Estimates, from a fitted model

For each compound: ML-estimated volume per atom [Å³ per atom]; ML-estimated bulk modulus [gigapascals]
FeGa2.9Ge0.1 is 15.9, 99
NaCrOS is 13.9, 90
Ir3La3Se11 is 23, 76
Ca2S7Sb2 is 24, 35.4
cubic TmNaCs2F6 (#225) is 18.3, 36.4
SrB6H8S14 is 17.6, 17.3
SrSb2H2F14 is 14.0, 17.5
K2Tb2As2Se9 is 28, 24.2
Ta2In2Si9O2F24 is 16.5, 18.8
CoMnF6 is 12.0, 24.9
I3SnS6 (P63/mcm) is 31, 13.9
orthorhombic HC2S2ClO2 (#19) is 16.4, 8.8
Li2CSe is 17.3, 24.6
Mn4Nb5 is 15.0, 175
SbIO7F6 (P212121) is 15.5, 13.6
LaCoPO0.9F0.1 is 16.5, 109
ZrPrK2Sb3O12 is 14.8, 98
Pd0.7Cu0.3O is 11.6, 158
Na2PbN4Cl3O2 is 19.1, 18.8
Y0.03La0.97NbO4 is 13.8, 113
Rb2SeMo3O12 is 15.6, 39.3
CoFeAsO4F is 11.9, 100
SrLi6C6N4 is 12.9, 38.0
Dy2KO3 is 15.6, 105